Estimates for ideal, clean interfaces

Compound; Theory; Remark; Work of separation [J/m^2]
I41/a BaWO4(001) on R-3m LaCuO2(01-12); estimated r²SCAN+rVV10; -; 0.7
L12 NbIr₃(110)/α-W(110); estimated r²SCAN+rVV10; -; 6
gold(001)/tin dioxide (101) (rutile type) stack; estimated r²SCAN+rVV10; this method failed a lab check: a work of adhesion's change between two substrates; 1.1
Cmcm KCuO2(010) on I4/mmm KrF2(112); estimated r²SCAN+rVV10; -; 0.7
hexagonal Ti₂AlC(0001)/orthorhombic Pt₂Ge₃(100); estimated r²SCAN+rVV10; -; 4.2
orthorhombic Ta₅B₆(010)/enargite-type copper selenophosphate (110); estimated r²SCAN+rVV10; this method failed a lab check: work of separation; 2.3
orthorhombic V₆Si₅(011)/hexagonal Ti₂GaC(101̄0); estimated r²SCAN+rVV10; -; 2.6
Pm-3m TbZn(100) on Pm-3m SrMg(100); estimated r²SCAN+rVV10; -; 1.7
rhombohedral Pt₃Te₄(0001)/orthorhombic magnesium germanium nitride (100); estimated r²SCAN+rVV10; this method failed a lab check: work of separation; 0.7
ZrSi2-type hafnium digermanide (010)/cubic boron arsenide (110); estimated r²SCAN+rVV10; this method failed a lab check: work of separation; 2
antiperovskite Ti₃AlC(110)/cubic cadmium selenide (100); estimated r²SCAN+rVV10; this method failed a lab check: work of separation; 2.8
hexagonal chromium antimonide (101̄0)/hexagonal holmium(101̄0); estimated r²SCAN+rVV10; -; 2.5
orthorhombic trinickel boride (010)/monoclinic Ta₂Te₃(201̄); estimated r²SCAN+rVV10; -; 1.9
P42/mnm CoGa3(001) on P4/mmm CuAu(101); estimated r²SCAN+rVV10; -; 2.5
P-6m2 LiPd(0001) on Pm-3m LuPd(111); estimated r²SCAN+rVV10; -; 3.2
tungsten(110)/iridium oxide (101) (rutile type) stack; estimated r²SCAN+rVV10; this method has passed no lab check, and failed one on pairs that react; 5
P63/mmc Pm(0001) on Fd-3m YPt2(110); estimated r²SCAN+rVV10; -; 3.2
hexagonal tantalum disilicide (101̄0)/cubic germanium(110); estimated r²SCAN+rVV10; this method failed a lab check: work of separation; 2.5
orthorhombic SrSi₆N₈(010)/rhombohedral indium borate (101̄4); estimated r²SCAN+rVV10; -; 2.5
hexagonal titanium(0001)/hexagonal Pt₂Ge(112̄1); estimated r²SCAN+rVV10; -; 5
hexagonal Mo₂GaC(0001)/bcc chromium(100); estimated r²SCAN+rVV10; -; 4.3
P42/mnm MnF2(100) on Pm-3m ScF3(110); estimated r²SCAN+rVV10; -; 0.9
tetragonal strontium orthotitanate (001)/tetragonal copper indium sulfide (110); estimated r²SCAN+rVV10; -; 0.9
Fm-3m Pt(100) on R-3m KLaO2(10-14); estimated r²SCAN+rVV10; this method failed a lab check: work of separation; 1.1
P-3m1 Ag2F(10-10) on Fm-3m Al(111); estimated r²SCAN+rVV10; -; 2.3
Cmcm NaAlF4(010) on P4/nmm BiOF(001); estimated r²SCAN+rVV10; -; 0.4
cubic FeNi₃(111)/hexagonal lanthanum(0001); estimated r²SCAN+rVV10; -; 3.4
pyrite-type ruthenium diselenide (100)/pyrite-type platinum diarsenide (100); estimated r²SCAN+rVV10; -; 2
cubic titanium carbide (100)/half-Heusler HoAuSn(110); estimated r²SCAN+rVV10; this method failed a lab check: work of separation; 2
body-centered tetragonal indium(110)/half-Heusler ThNiSn(110); estimated r²SCAN+rVV10; this method failed a lab check: work of separation; 1.7
hexagonal nickel nitride (112̄1)/titanium disilicide (010) (Cmcm); estimated r²SCAN+rVV10; -; 4.2
cubic YbHg(111)/orthorhombic molybdenum diphosphide (111); estimated r²SCAN+rVV10; -; 2.2